Neural-network predictions for known or invented materials (not calculations):

According to ML-HSE, a phosphorus atom occupying a sulfur lattice site in GeS₂ [#137] (remark: further charges may be stable) has a (0/-) CTL above the VBM of 1.6 eV.

At the ML-r²SCAN with HSE06 band edges level, a lithium atom occupying a magnesium lattice site in BeMgSi₂N₄ [#82] (remark: further charges may be stable) shows a (0/-) CTL above the VBM of 1.3 eV.

According to ML-r²SCAN with HSE06 band edges, a lithium atom occupying a calcium lattice site in Ca₃Cu₂Zn₂As₄ [#164] (remark: further charges may be stable) has a (0/-) CTL above the VBM of 0.0 eV.

According to ML-r²SCAN with HSE06 band edges, a nitrogen atom occupying a selenium lattice site in ullmannite-type BiIrSe (remark: further charges may be stable) has a (0/-) CTL above the VBM of 0.7 eV.

According to ML-HSE, C on P's site in Sr6Sb2AsP [P21/c] (remark: further charges may be stable) has a (0/-) CTL above the VBM of 1.0 eV.

At the ML-r²SCAN with HSE06 band edges level, a zinc vacancy in KZnGa₃P₄ [#160] (remark: further charges may be stable) shows a (0/-) CTL above the VBM of 0.2 eV.

At the ML-r²SCAN with HSE06 band edges level, a chromium atom occupying a magnesium lattice site in BaMgO₂ [#63] (remark: further charges may be stable) shows a (0/-) CTL above the VBM of 4.1 eV.

At the ML-r²SCAN+rVV10 with HSE06 band edges level, a nitrogen atom occupying an oxygen lattice site in CsAgO [#139] (remark: further charges may be stable) shows a (0/-) CTL above the VBM of 2.3 eV.

According to ML-r²SCAN with HSE06 band edges, a chlorine atom occupying an oxygen lattice site in Hf₁₅C₃Se₂O₄₀ [#121] (remark: further charges may be stable) has a (0/-) CTL above the VBM of 2.8 eV.

According to ML-DD-RSH-CAM, Te vacancy in LuScTe2Se2 [C2/c] (remark: further charges may be stable) has a (0/-) CTL above the VBM of 0.8 eV.

At the ML-DD-RSH-CAM level, a carbon atom occupying a nitrogen lattice site in CdGaON [#29] (remark: further charges may be stable) shows a (0/-) CTL above the VBM of 1.7 eV.

According to ML-r²SCAN+rVV10 with HSE06 band edges, a selenium atom occupying a sulfur lattice site in HfS₂ [#164] (remark: further charges may be stable) has a (0/-) CTL above the VBM of 2.2 eV.

According to ML-r²SCAN with HSE06 band edges, Sc vacancy in LiSc(TeO3)2 [R3] (remark: further charges may be stable) has a (0/-) CTL above the VBM of 1.3 eV.

At the ML-HSE level, antisite gold on the potassium sublattice in Cs₃KAu₆S₅ [#157] (remark: further charges may be stable) shows a (0/-) CTL above the VBM of 2.6 eV.

At the ML-r²SCAN+rVV10 with HSE06 band edges level, a nitrogen atom occupying an oxygen lattice site in SbAsO₃ [#14] (remark: further charges may be stable) shows a (0/-) CTL above the VBM of 1.3 eV.

According to ML-DD-RSH-CAM, a hydrogen interstitial defect in Zn₂TiO₄ [#95] (remark: further charges may be stable) has a (0/-) CTL above the VBM of 5.1 eV.